Values estimated by a neural network for materials that may not exist (not first-principles results):

We ran ML-r2SCAN+rVV10 on a single Nb ↔ Se site swap in niobium diselenide in P-3m1, trigonal (charge: 0) and found that its energy to exchange two nearby atoms is 5.91 eV.
We ran ML-r2SCAN+rVV10 on As and Ge on each other's sites in GeAs4Se7 in P-3m1 (charge: 0) and found that its energy to exchange two nearby atoms is 0.04 eV.
We ran ML-DFT-r2SCAN on a single Ag ↔ S site swap in AgOSSb in Pbcm, orthorhombic (charge: 0) and found that its energy to exchange two nearby atoms is 2.06 eV.
We ran ML-DFT-r2SCAN on a single Te ↔ Tl site swap in ordered TbTlTe₃.₅Se₀.₅ in P-1, triclinic (charge: 0) and found that its energy to exchange two nearby atoms is 1.22 eV.
We ran ML-DFT-r2SCAN on a single Rh ↔ Ti site swap in RhTi in Pmma, orthorhombic (charge: 0) and found that its energy to exchange two nearby atoms is 1.47 eV.
We ran ML-r2SCAN+U on a single Nb ↔ Cu site swap in Cu₃Nb₇O₁₉ in P2₁, monoclinic (charge: 0) and found that its energy to exchange two nearby atoms is 2.35 eV.
We ran ML-DFT-r2SCAN on Te and Se on each other's sites in Zn4Se3Te in R3m (charge: 0) and found that its energy to exchange two nearby atoms is -0.14 eV.
We ran ML-r2SCAN+rVV10 on a single Hf ↔ La site swap in Hf₃La₂ in I4/mmm, tetragonal (charge: 0) and found that its energy to exchange two nearby atoms is 0.99 eV.